Neural-network predictions for possibly hypothetical materials (not calculations):

When palladium trichloride (PdCl₃) (No. 15) is calculated with ML-r2SCAN, the effective hole mass for density of states calculations is 4.6 m_0.

When K₂MoO₃(TeO₃) (No. 136) is calculated with ML-r2SCAN, the effective hole mass for density of states calculations is 7.2 m_0.

When Cd13Nb3Si8O36 (P1) is calculated with ML-r2SCAN, the effective hole mass for density of states calculations is 7.1 m_0.

We ran ML-r2SCAN on Cs₂KAlH₆ (No. 164) and found that its effective hole mass for density of states calculations is 3.13 m_0.

We ran ML-r2SCAN+rVV10 on BaZnS2 (P4/nmm) and found that its effective hole mass for density of states calculations is 2.24 m_0.

When As₃H₃₃C₃₈N₆ (No. 9) is calculated with ML-r2SCAN+rVV10, the effective hole mass for density of states calculations is 10.8 m_0.

We ran ML-r2SCAN+U on BaAgRhF₆ (No. 5) and found that its effective hole mass for density of states calculations is 19.7 m_0.

When Li2Fe2Os2O9 (P-3c1) is calculated with ML-r2SCAN, the effective hole mass for density of states calculations is 6.0 m_0.

We ran ML-r2SCAN+U on weberite-type Na₂NiInF₇ (No. 62) and found that its effective hole mass for density of states calculations is 10.5 m_0.

We ran ML-r2SCAN+rVV10 on Mg₃Ga₉B₂Te₃As₁₀ (No. 2) and found that its effective hole mass for density of states calculations is 1.72 m_0.

We ran ML-r2SCAN+U on CoSn2F9 (C2) and found that its effective hole mass for density of states calculations is 7.4 m_0.

We ran ML-r2SCAN on LiGe₂LaO₆ (No. 4) and found that its effective hole mass for density of states calculations is 8.1 m_0.